Predictions of a model fitted to DFT

At the ML-r2SCAN+rVV10 level, Pb$_{3}$SbTe$_{2}$ [Immm, No. 71] shows a bulk elastic modulus of 45.9 GPa.

At the ML-r2SCAN+rVV10 level, Ge and Na on each other's sites in Na2GeSe3 [P21/c] (charge: 0) shows an energy required to interchange two atoms on nearby lattice sites of 1.88 eV.